murdochite-type Mg$_{6}$MnO$_{8}$, neutral missing Mg atom (V$_{\mathrm{Mg}}$), Mg-rich; ML-r2SCAN+U; E$_{form}$: 9.2 eV
Na2HPO3 (P21/c), neutral O vacancy, O-rich; ML-DFT-r2SCAN; E$_{form}$: 4.5 eV
BaSr$_{3}$Fe$_{2}$Ti$_{2}$O$_{12}$ (P4/mmm, no. 123), neutral missing O atom (V$_{\mathrm{O}}$), O-rich; ML-r2SCAN+U; E$_{form}$: 0.4 eV
Al3Ni2B2As4 (P4mm), neutral As vacancy, As-rich; ML-DFT-r2SCAN; E$_{form}$: 2.1 eV
Hf6NiO2 (P-62m), neutral Hf vacancy, Hf-rich; ML-DFT-r2SCAN; E$_{form}$: 2.7 eV
BiNb$_{6}$S$_{8}$ (P-3, no. 147), neutral missing S atom (V$_{\mathrm{S}}$), S-rich; ML-r2SCAN+D4; E$_{form}$: 3.5 eV
La6Pd13Zn4 (Im-3m), neutral Pd vacancy, Pd-rich; ML-DFT-r2SCAN; E$_{form}$: 1.5 eV
ordered AgSe$_{1.5}$S$_{0.5}$ (Cc, no. 9), neutral missing Ag atom (V$_{\mathrm{Ag}}$), Ag-rich; ML-r2SCAN+rVV10; E$_{form}$: 0.5 eV